| Crystal | Symmetry | System | Functional | Result |
|---|---|---|---|---|
| Fe2Co2Ga2ZnAl | P-4m2 | - | ML-DFT (r2SCAN) | highest plasma frequency ωp in any direction 3.24 eV |
| Ca3Pb2O7 | Cmc21 | - | ML-DFT (r2SCAN) | average LO phonon energy 56.8 meV |
| MgMn₂Al₈BiRu₅ | C222, no. 21 | - | ML-DFT (r2SCAN) | atomization energy per atom 4.63 eV per atom |
| Li4TaNb3O12 | P-4m2 | - | ML-DFT (r2SCAN) | ab-plane hole mass 3.2 m₀ |
| Pd₂RhAl₉ | P4/mmm, no. 123 | - | ML-DFT (r2SCAN) | spectral reflectance R(λ) at 450 nm 58.9 % |
| Cs₄VSe₄ | P4̄2₁c, no. 114 | - | ML-r2SCAN+rVV10 and r2SCAN | combined IR intensity of all vibrational modes 1117 km/mol |
| La₃In₂Ga | P4/mmm, no. 123 | - | ML-DFT (r2SCAN) | interband part of Im ε(ω) at a photon energy of 0.75 eV 34.6 |
| La₇Co₆Ni₂Sn₃ | P4/nmm, no. 129 | - | ML-r2SCAN+rVV10 | spin polarization ratio at the Fermi energy (absolute value) 2.0 % |
| Sr₂As | I4/mmm, no. 139 | - | ML-r2SCAN+rVV10 | heat of formation with spin-orbit effects included -1.07 eV per atom |
| Fe2PtSi3 | P6/mmm | neutral Fe vacancy, Fe-rich | ML-DFT (r2SCAN) | formation energy before relaxation 1.16 eV |
| Ge₃TeSe₃S₂ | P6̄m2, no. 187 | - | ML-r2SCAN+rVV10 | elastic anisotropy index Aᵁ 4.4 |
| pyrochlore Ho₂Pt₂O₇ | - | - | ML-DFT (r2SCAN) | lateral contraction ratio ν 0.290 |
| Li2MnGe2Se6 | P3221 | - | ML-r2SCAN+rVV10 | second-order elastic constant C12 22 GPa |
| Rb₂BiAcS₄ | P2/m, no. 10 | - | ML-r2SCAN+rVV10 shifted to the HSE06 gap | predicted absorption onset energy minus bandgap 0.446 eV |
| TiGaIr₆ | P4/mmm, no. 123 | - | ML-DFT (r2SCAN) | spectral reflectance R(λ) at 633 nm 58.7 % |
| Nb₂NiIn₃ | P6₃/mmc, no. 194 | - | ML-DFT (r2SCAN) | interband part of Im ε(ω) at a photon energy of 0.5 eV 52 |